W2PbCaO8 in I-4, #82 was studied in ML-r²SCAN, where its hole eff. mass equals 1.96 mₑ.
Within ML-r²SCAN, C12H8F12I2N2 in P21/c, #14 is found to have a hole eff. mass of 8.6 mₑ.
Within ML-r²SCAN, NbKTeO6 in P312, #149 is found to have a hole eff. mass of 6.8 mₑ.
VTlSi3O9 in P-6c2, #188 was studied in ML-r²SCAN, where its hole eff. mass equals 3.5 mₑ.